Surrogate-model predictions

Within estimated r2SCAN+rVV10, NaHoS₂(101̄4)/Ga₄GeO₈(201̄) is found to have a work of separation per unit area of 0.59 J/m^2. Within estimated r2SCAN+rVV10, Fm-3m Fe3Al(110) on C2/m MgV2O6(001) (remark: this method failed a lab check: work of separation) is found to have a work of separation per unit area of 1.93 J/m^2. P4/mmm MnPd(110) on Pm-3m KZnF3(110) was studied in estimated r2SCAN+rVV10 (remark: this method failed a lab check: work of separation), where its work of separation per unit area equals 0.97 J/m^2. Fm-3m TiN(100) on P213 CoSi(100) was studied in estimated r2SCAN+rVV10, where its work of separation per unit area equals 2.76 J/m^2. hexagonal MoTe₂(0001)/BaAgSb(101̄0) was studied in estimated r2SCAN+rVV10, where its work of separation per unit area equals 0.51 J/m^2. Within estimated r2SCAN+rVV10, Pd(110)/tetragonal MoO₂(101) is found to have a work of separation per unit area of 2.46 J/m^2. Within estimated r2SCAN+rVV10, TiIr₃(110)/Ga₂Te₅(101) (remark: this method failed a lab check: work of separation) is found to have a work of separation per unit area of 3.2 J/m^2. TiN(100)/TaB₂(0001) was studied in estimated r2SCAN+rVV10, where its work of separation per unit area equals 2.84 J/m^2. Within estimated r2SCAN+rVV10, SrSn(001)/TiGe₂(111) is found to have a work of separation per unit area of 1.27 J/m^2. MgAu(100)/Nb₃S₄(112̄0) was studied in estimated r2SCAN+rVV10, where its work of separation per unit area equals 1.24 J/m^2. Within estimated r2SCAN+rVV10, Nb₃Au(111)/V₂O₅(001) (remark: this method failed a lab check: work of separation) is found to have a work of separation per unit area of 3.99 J/m^2. AuSn(101̄0)/BaWO₄(001) was studied in estimated r2SCAN+rVV10 (remark: this method failed a lab check: work of separation), where its work of separation per unit area equals 0.39 J/m^2.